Approximate values: calculated results with some random noise added.

The approximate HSE06 hybrid DFT result for the E_bind (> 0 is attractive) for neutral defects of a complex of a substitutional Cl impurity at the Te site and a substitutional Na impurity at the Cd site in zinc-blende cadmium telluride is about 2.65 eV.
For N on C's site next to interstitial C in C (Fd-3m), approximate HSE06 hybrid DFT gives the E_bind (> 0 is attractive) for neutral defects as about 5.24 eV.
Note that the approximate HSE06 hybrid DFT E_bind (> 0 is attractive) for neutral defects for a complex of a substitutional Li impurity at the Ga site and a substitutional Sn impurity at the Ga site in wurtzite gallium nitride is about 3.17 eV.
For the E_bind (> 0 is attractive) for neutral defects of a complex of a substitutional Cl impurity at the O site and a substitutional Li impurity at the Ga site in β-gallium oxide (C2/m), approximate HSE06 hybrid DFT yields about 4.3 eV.
Here the E_bind (> 0 is attractive) for neutral defects for N on S's site next to a vacancy of S in 2H-WS2 (P63/mmc) is given by approximate HSE06 hybrid DFT as about 0.50 eV.
Using approximate HSE06 hybrid DFT, we find that the E_bind (> 0 is attractive) for neutral defects for a complex of a substitutional Li impurity at the Zn site and a vacancy on the Ga sublattice in IGZO (P2/m, ordered mixed crystal) (remark: Li_Zn–v_Ga(0) can rearrange into a lower defect; Li_Zn–v_Ga can rearrange into a lower defect; the host may rearrange around v_Ga(0); v_Ga can rearrange into a lower defect) is about 1.22 eV.
The table lists the approximate HSE06 hybrid DFT E_bind (> 0 is attractive) for neutral defects for a complex of a substitutional B impurity at the C site and a vacancy on the C sublattice in 4H-silicon carbide (P63mc) as about 2.01 eV.
